Predictions of a model fitted to DFT for known or invented materials (not simulated directly):

CN2OSn2 in Pccn, #56, Al_Sn defect | ML-HSE06 (remark: further charges may be stable) | transition level above valence band (0/-1): 1.44 eV
AlN in P6_3mc, #186, Ga_Al defect | ML-HSE06 (remark: further charges may be stable) | transition level above valence band (0/-1): 5.62 eV
MgSiO3 in R-3, Mn on Mg's site | ML-DD-RSH-CAM (remark: further charges may be stable) | transition level above valence band (0/-1): 8.15 eV
As2Ni in P2_1/c, #14, O_As defect | ML-r²SCAN with HSE06 band edges (remark: further charges may be stable) | transition level above valence band (0/-1): 0.23 eV
CaBi6V4O20 in P-1, Co on V's site | ML-r²SCAN with HSE06 band edges (remark: further charges may be stable) | transition level above valence band (0/-1): 1.16 eV
AgGaS2 in I-42d, #122, Mg_Ga defect | ML-r²SCAN with HSE06 band edges (remark: further charges may be stable) | transition level above valence band (0/-1): 0.14 eV
double perovskite Ba2O6SbSc, N_O defect | ML-DD-RSH-CAM (remark: further charges may be stable) | transition level above valence band (0/-1): 3.22 eV
As2CaZn2 in P-3m1, #164, Li_Ca defect | ML-DD-RSH-CAM (remark: further charges may be stable) | transition level above valence band (0/-1): 0.01 eV
BeCl2 in Ibam, S on Cl's site | ML-r²SCAN+rVV10 with HSE06 band edges (remark: further charges may be stable) | transition level above valence band (0/-1): 3.55 eV
F6NiSr in R-3m, #166, Ba_Sr defect | ML-r²SCAN with HSE06 band edges (remark: further charges may be stable) | transition level above valence band (0/-1): 3.90 eV
Cs6Ge2O7 in P21/c, Ge vacancy | ML-r²SCAN with HSE06 band edges (remark: further charges may be stable) | transition level above valence band (0/-1): 2.76 eV
AgCdCuSiTe4 in I-4, #82, In_Si defect | ML-HSE06 (remark: further charges may be stable) | transition level above valence band (0/-1): 0.05 eV
Ag3Cu3P2S8 in P1, #1, N_S defect | ML-HSE06 (remark: further charges may be stable) | transition level above valence band (0/-1): 0.23 eV
Al2Sb3Tl in Cc, #9, V_Sb defect | ML-r²SCAN+rVV10 with HSE06 band edges (remark: further charges may be stable) | transition level above valence band (0/-1): 0.32 eV
MgBaZn2Te4 in I-42m, Ba vacancy | ML-HSE06 (remark: further charges may be stable) | transition level above valence band (0/-1): 0.27 eV
Ra6Al2As2S3O3 in Pnma, Be on Al's site | ML-DD-RSH-CAM (remark: further charges may be stable) | transition level above valence band (0/-1): 0.59 eV
CaZrGe2O7 in C2, Ag on Ca's site | ML-DD-RSH-CAM (remark: further charges may be stable) | transition level above valence band (0/-1): 3.47 eV
Cu2O2Sr in I4_1/amd, #141, C_O defect | ML-HSE06 (remark: further charges may be stable) | transition level above valence band (0/-1): 1.94 eV
O9P2Te2 in Cc, #9, Sn_Te defect | ML-r²SCAN with HSE06 band edges (remark: further charges may be stable) | transition level above valence band (0/-1): 3.29 eV
CuO2Rh in R-3m, #166, Fe_Rh defect | ML-r²SCAN with HSE06 band edges (remark: further charges may be stable) | transition level above valence band (0/-1): 1.73 eV
AgCuCdSiSe4 in I-4, Se vacancy | ML-r²SCAN with HSE06 band edges (remark: further charges may be stable) | transition level above valence band (0/-1): 1.33 eV
Cu2MoS4 in P-42m, #111, Br_S defect | ML-HSE06 (remark: further charges may be stable) | transition level above valence band (0/-1): 2.03 eV
Ga14Mg11O32 in C2, #5, Ga_Mg defect | ML-DD-RSH-CAM (remark: further charges may be stable) | transition level above valence band (0/-1): 6.65 eV
AsCdInTe in I-4m2, #119, Mg_In defect | ML-r²SCAN+rVV10 with HSE06 band edges (remark: further charges may be stable) | transition level above valence band (0/-1): 0.02 eV